Estimates for ideal, clean interfaces

F-43m TmNiSb(110) on R-3m B6P(10-11) was studied in ML-r2SCAN+rVV10, where its work of separation equals 2.81 J/m². Within ML-r2SCAN+rVV10, a film of MnGa(001) on CaF2(110) (remark: this method failed a lab check: work of separation) is found to have a work of separation of 0.73 J/m². Within ML-r2SCAN+rVV10, a film of Ba3As14(010) on K2PtCl6(110) is found to have a work of separation of 0.53 J/m². a film of rhombohedral GeTe(11-20) on AlNbO4(110) was studied in ML-r2SCAN+rVV10, where its work of separation equals 0.5 J/m². Within ML-r2SCAN+rVV10, Pnma Ir3Si4(100) on Fm-3m MgSe(100) (remark: this method failed a lab check: work of separation) is found to have a work of separation of 0.94 J/m². Within ML-r2SCAN+rVV10, a film of K2SiF6(110) on RbTmO2(10-11) is found to have a work of separation of 0.34 J/m². Within ML-r2SCAN+rVV10, a film of Ti2O(0001) on Ti6Ge5(010) is found to have a work of separation of 4.29 J/m². Within ML-r2SCAN+rVV10, a film of TiW(110) [bcc (110)] on TiB2(10-12) is found to have a work of separation of 4.88 J/m². Within ML-r2SCAN+rVV10, a film of Ag(110) on Hf3Ge2(110) is found to have a work of separation of 2.78 J/m². a film of TaB(010) on Th2N2Te(101) was studied in ML-r2SCAN+rVV10 (remark: this method failed a lab check: work of separation), where its work of separation equals 1.9 J/m². Within ML-r2SCAN+rVV10, a film of NbPd3(001) on PdGe(101) is found to have a work of separation of 3.36 J/m². Within ML-r2SCAN+rVV10, a film of Al(111) on BaSnF6(10-10) (remark: this method failed a lab check: work of separation) is found to have a work of separation of 0.7 J/m². a film of Mg(0001) on Zr(10-11) was studied in ML-r2SCAN+rVV10, where its work of separation equals 2.19 J/m². Within ML-r2SCAN+rVV10, a film of NdS(100) on TaNi2(001) is found to have a work of separation of 2.12 J/m². Within ML-r2SCAN+rVV10, a film of Ti5Se4(110) on InBi(001) is found to have a work of separation of 0.52 J/m². R-3m Ti5Al2C3(0001) on Pm-3m MgAu(111) was studied in ML-r2SCAN+rVV10, where its work of separation equals 3.11 J/m².